Estimates, from a fitted model

compound | ML-estimated band gap [electronvolts]
VSmS4 is 1.51
Zn2TeS is 2.54
GaNaF4 is 8.59
SrSO is 2.64
La4Ti(SeO)4 is 0.51
AgCuCdSbTe4 is 0.65
orthorhombic Li0.03K0.97FeO2 (space group Pbca) is 2.82
Zn0.91Cd0.09Te is 2.20